Estimates, from a fitted model

# ML-estimated volume modulus [GPa]; ML-estimated hardness [HV]; ML-estimated mean atomic volume [Å³]
BaTiGe₃O₉ is 101 719 14.12
Ge₂O₃Se is 32.3 573 17.71
Au₂PbGd is 88 193 22.2
Ce₀.₄₉Cu₇.₅₁O₁₂ is 163 831 9.95
PrCa₀.₆Ga₀.₄O₃ is 145 833 13.23
CaMgZr2O6 is 155 1095 11.90
MnP₁₂ is 45.5 579 18.81
Ti₀.₉N₂.₁AlC₂ is 108 1333 11.30
I₆K₂Se is 14.0 63 39.9
Ir₂GdGe₂ is 154 571 17.50
Mo₀.₁N₇Zr₇.₉ is 226 1799 12.35
Mn₈Hf₃Te is 130 754 15.20
Al₄Eu₃Ge₆ is 58 449 22.2
Hf₅N₈ is 248 2229 10.95
CrEu is 30.3 123 26.8
TaPd5 is 212 426 14.87